{"formula": "orthorhombic calcium arsenide (Ca3As4)", "sg": "Fdd2", "xc": "ML-DFT-r2SCAN", "shear modulus of elasticity [GPa]": 29.0}
{"formula": "amorphous Ti0.6Ga0.4O1.8 on Ge", "xc": "ML-r2SCAN with hybrid band edges", "remark": "a learned potential made the glass; this method failed a lab check", "Ec(Ti0.6Ga0.4O1.8) - Ec(Ge) [eV]": 1.36}
{"formula": "orthorhombic intermetallic Pd2Cu3Zn3", "sg": "Pmmm", "xc": "ML-DFT-r2SCAN", "shear modulus of elasticity [GPa]": 51}
{"formula": "orthorhombic intermetallic Mg11Ni4Li9", "sg": "Cmmm", "case": "neutral v_Mg center, Mg-rich", "xc": "ML-DFT-r2SCAN", "formation energy E_f [eV]": 0.89}
{"formula": "monoclinic InSnSiN3", "sg": "Cc", "case": "Nb_N center", "xc": "ML-DFT-HSE06", "remark": "further charges may be stable", "(0/-1) acceptor level above the valence band [eV]": 1.37}
{"formula": "rhombohedral BaLiSm2MoO7", "sg": "R3m", "xc": "ML-DFT-r2SCAN", "average linear thermal expansion coefficient at 300 K [ppm/K]": 12.2}
{"formula": "Zn–Sn–In–Mg–O glass (29.7 at.% Zn, 7.2 at.% Sn, 5.8 at.% In, 2.2 at.% Mg and 55.1 at.% O)", "xc": "ML-r2SCAN+rVV10", "remark": "a learned potential made the glass", "Young's modulus (Y) [GPa]": 105}
{"formula": "AsSbS glass (atomic ratio As:Sb:S = 6:10:84)", "xc": "ML-DFT-HSE06", "remark": "a learned potential made the glass", "predicted band gap Eg excluding band-tail states [eV]": 2.53}